Compound, Space group, Functional, Debye temperature of the mean phonon frequency [K]
KErO₂ (potassium erbium oxide), C2/c, ML-r²SCAN, 501
Pb₃Ni₃(TeO₆)(PO₄)₂, P321, ML-r²SCAN, 744
SrAlSiN3, Pmn21, ML-r2SCAN+rVV10, 907
Fr6Ba4P5SeS15, P-1, ML-r2SCAN+rVV10, 368
Zn2O2(SrBr2), P-3m1, ML-r²SCAN, 411
BeAlH₅ (beryllium aluminum hydride), P2₁/c, ML-r²SCAN, 1842
Sr₄Se₃S, R3̄m, ML-r2SCAN+rVV10, 251
V-W-Cr compound V₃W₆Cr₂, P4/nmm, ML-r²SCAN, 383